Learned estimates of DFT results for materials that may not exist (not calculations):

| crystal | symmetry | case | method | remark | transition level above valence band (0/-1) [eV] |
|---|---|---|---|---|---|
| TaTmO4 | C2/c, No. 15 | Vac_O center | ML-r²SCAN with HSE06 band edges | further charges may be stable; 4f levels left out | 5.1 |